Machine-learning estimates, not calculations

Q: What does surrogate r2SCAN+rVV10 give for a ZrB12(100) (Fm-3m)/Dy(10-10) (P63/mmc) junction?
A: The work of separation is 4.08 J/m^2.